Output of a DFT surrogate for real and hypothetical materials

We ran ML-HSE06 on silicon yttrium oxynitride glass (Si<sub>0.58</sub>Y<sub>0.42</sub>O<sub>0.971</sub>N<sub>0.546</sub>) (remark: a learned potential made the glass) and found that its predicted gap with tail states is 4.40 eV. When S<sub>0.56</sub>Si<sub>0.28</sub>Ge<sub>0.16</sub> glass is calculated with ML-HSE06 (remark: a learned potential made the glass), the predicted gap without tail states is 2.81 eV. When Te<sub>0.51</sub>As<sub>0.28</sub>Ge<sub>0.21</sub> glass is calculated with ML-HSE06 (remark: a learned potential made the glass), the predicted gap without tail states is 1.36 eV. We ran ML-HSE06 on amorphous Si84Y10Mg6 oxide (remark: a learned potential made the glass) and found that its predicted gap with tail states is 5.94 eV. We ran ML-HSE06 on aluminum silicon oxynitride glass (Al<sub>0.66</sub>Si<sub>0.34</sub>O<sub>1.235</sub>N<sub>0.29</sub>) (remark: a learned potential made the glass) and found that its predicted gap with tail states is 4.48 eV. When a-Y0.57Ge0.43O1.715 is calculated with ML-HSE06 (remark: a learned potential made the glass), the predicted gap with tail states is 4.93 eV. When amorphous Sb18Ge10S50Te22 is calculated with ML-r2SCAN+D3 (remark: a learned potential made the glass), the predicted gap without tail states is 1.44 eV. We ran ML-HSE06 on non-crystalline Ga<sub>0.74</sub>Si<sub>0.26</sub> (remark: a learned potential made the glass) and found that its predicted gap without tail states is 2.00 eV. We ran ML-r²SCAN on amorphous Si61Ta39 oxynitride with 19% N (remark: a learned potential made the glass) and found that its predicted gap with tail states is 2.70 eV. When Al<sub>0.68</sub>Ta<sub>0.2</sub>Sc<sub>0.12</sub>O<sub>1.7</sub> glass is calculated with ML-r²SCAN (remark: a learned potential made the glass), the predicted gap with tail states is 3.97 eV. When Ta<sub>0.49</sub>Al<sub>0.28</sub>La<sub>0.15</sub>Si<sub>0.08</sub>O<sub>2.03</sub> glass is calculated with ML-HSE06 (remark: a learned potential made the glass), the predicted gap with tail states is 5.02 eV. When amorphous B47Sr46Y7 oxynitride with 32% N is calculated with ML-r²SCAN (remark: a learned potential made the glass), the predicted gap with tail states is 2.85 eV. When amorphous Ge43Te50Se7 is calculated with ML-HSE06 (remark: a learned potential made the glass), the predicted gap without tail states is 1.26 eV. When S<sub>0.64</sub>Te<sub>0.24</sub>Sb<sub>0.12</sub> glass is calculated with ML-r2SCAN+D3 (remark: a learned potential made the glass), the predicted gap without tail states is 1.19 eV. We ran ML-HSE06 on Si<sub>0.53</sub>Al<sub>0.21</sub>Sc<sub>0.17</sub>Ti<sub>0.09</sub>O<sub>1.81</sub> glass (remark: a learned potential made the glass) and found that its predicted gap with tail states is 4.77 eV. We ran ML-HSE06 on Al<sub>0.81</sub>Y<sub>0.08</sub>Sc<sub>0.06</sub>Si<sub>0.05</sub>O<sub>1.53</sub> glass (remark: a learned potential made the glass) and found that its predicted gap with tail states is 5.34 eV. We ran ML-HSE06 on Sc<sub>0.51</sub>Si<sub>0.26</sub>Y<sub>0.23</sub>O<sub>1.63</sub> glass (remark: a learned potential made the glass) and found that its predicted gap with tail states is 5.42 eV. When amorphous Y41Si37Sc13Al9 oxide is calculated with ML-HSE06 (remark: a learned potential made the glass), the predicted gap with tail states is 5.63 eV. When Te<sub>0.78</sub>Sb<sub>0.22</sub> glass is calculated with ML-HSE06 (remark: a learned potential made the glass), the predicted gap without tail states is 1.06 eV. We ran ML-HSE06 on Te<sub>0.43</sub>Si<sub>0.34</sub>As<sub>0.23</sub> glass (remark: a learned potential made the glass) and found that its predicted gap without tail states is 1.70 eV. When La<sub>0.61</sub>Si<sub>0.27</sub>Y<sub>0.12</sub>O<sub>1.64</sub> glass is calculated with ML-HSE06 (remark: a learned potential made the glass), the predicted gap with tail states is 5.30 eV. We ran ML-r²SCAN on silicon yttrium lanthanum oxynitride glass (Si<sub>0.62</sub>Y<sub>0.34</sub>La<sub>0.04</sub>O<sub>1.527</sub>N<sub>0.189</sub>) (remark: a learned potential made the glass) and found that its predicted gap with tail states is 3.96 eV. When tantalum scandium yttrium oxynitride glass (Ta<sub>0.54</sub>Sc<sub>0.39</sub>Y<sub>0.07</sub>O<sub>1.458</sub>N<sub>0.388</sub>) is calculated with ML-r²SCAN (remark: a learned potential made the glass), the predicted gap with tail states is 2.95 eV. When Te<sub>0.49</sub>Si<sub>0.45</sub>Ga<sub>0.06</sub> glass is calculated with ML-HSE06 (remark: a learned potential made the glass), the predicted gap without tail states is 1.71 eV. We ran ML-HSE06 on S<sub>0.83</sub>As<sub>0.09</sub>Ge<sub>0.08</sub> glass (remark: a learned potential made the glass) and found that its predicted gap without tail states is 3.09 eV. When amorphous Ga17Sb12Ge3S68 is calculated with ML-r2SCAN+D3 (remark: a learned potential made the glass), the predicted gap without tail states is 1.68 eV. We ran ML-HSE06 on amorphous As25Si16Se32S27 (remark: a learned potential made the glass) and found that its predicted gap without tail states is 2.70 eV. We ran ML-r2SCAN+D3 on Se<sub>0.7</sub>Si<sub>0.23</sub>Sb<sub>0.07</sub> glass (remark: a learned potential made the glass) and found that its predicted gap without tail states is 2.03 eV. We ran ML-HSE06 on Sb<sub>0.51</sub>Se<sub>0.25</sub>S<sub>0.24</sub> glass (remark: a learned potential made the glass) and found that its predicted gap without tail states is 1.63 eV. We ran ML-r2SCAN+D3 on Ge<sub>0.49</sub>Si<sub>0.4</sub>S<sub>0.11</sub> glass (remark: a learned potential made the glass) and found that its predicted gap without tail states is 1.49 eV. When S<sub>0.49</sub>Te<sub>0.27</sub>Ge<sub>0.2</sub>As<sub>0.04</sub> glass is calculated with ML-r2SCAN+D3 (remark: a learned potential made the glass), the predicted gap without tail states is 1.59 eV. We ran ML-HSE06 on Si<sub>0.45</sub>Mg<sub>0.3</sub>Al<sub>0.25</sub>O<sub>1.57</sub> glass (remark: a learned potential made the glass) and found that its predicted gap with tail states is 5.42 eV.